# A fitted model's guesses for real and hypothetical materials

When cubic NiSi2(110)/tetragonal FePt(001) is calculated with ML-r²SCAN+rVV10, the smallest cross-interface atomic separation is 2.4 Å. When cubic Lu2O3(110)/orthorhombic LaRhO3(110) is calculated with ML-r²SCAN+rVV10, the smallest cross-interface atomic separation is 2.1 Å. We ran ML-r²SCAN+rVV10 on Fm-3m Pd(100) on Fd-3m C(111), fit 4 and found that its smallest cross-interface atomic separation is 2.1 Å. When rhombohedral GeSb2Te4(0001)/hexagonal MoTe2(0001) is calculated with ML-r²SCAN+rVV10, the smallest cross-interface atomic separation is 3.8 Å. We ran ML-r²SCAN+rVV10 on tetragonal NbP(103)/rhombohedral NaNO3(10-14), lattice match 2 and found that its smallest cross-interface atomic separation is 2.0 Å. When monoclinic Ir4Si5(001)/cubic BeTe(110) is calculated with ML-r²SCAN+rVV10, the smallest cross-interface atomic separation is 2.2 Å. When P42/mnm CoGa3(111) on I4/mcm Ta2Ni(110), fit 2 is calculated with ML-r²SCAN+rVV10, the smallest cross-interface atomic separation is 2.5 Å. We ran ML-r²SCAN+rVV10 on orthorhombic ScSi(010)/cubic CaTe(100) and found that its smallest cross-interface atomic separation is 3.0 Å. We ran ML-r²SCAN+rVV10 on cubic V3Sb(100)/SiO2(100) (I-42d), lattice match 2 and found that its smallest cross-interface atomic separation is 1.9 Å. When cubic Cu(111)/hexagonal SrAgP(10-10) is calculated with ML-r²SCAN+rVV10, the smallest cross-interface atomic separation is 2.3 Å. We ran ML-r²SCAN+rVV10 on C2/c Li3TaO4(001) on Pnma Sb2S3(100) and found that its smallest cross-interface atomic separation is 2.4 Å. When Im-3m Ta(100) on Cm InGa3N4(010) [wurtzite (11-20)] is calculated with ML-r²SCAN+rVV10, the smallest cross-interface atomic separation is 2.0 Å. We ran ML-r²SCAN+rVV10 on monoclinic AlNbO4(20-1)/cubic Mg3NF3(100) and found that its smallest cross-interface atomic separation is 1.9 Å. When cubic PaIr3(111)/orthorhombic CdP2(100) is calculated with ML-r²SCAN+rVV10, the smallest cross-interface atomic separation is 2.4 Å. We ran ML-r²SCAN+rVV10 on orthorhombic Cs2Se3(010)/cubic InP(110), lattice match 3 and found that its smallest cross-interface atomic separation is 2.8 Å. We ran ML-r²SCAN+rVV10 on cubic CsF(110)/cubic Pd(110) and found that its smallest cross-interface atomic separation is 2.2 Å.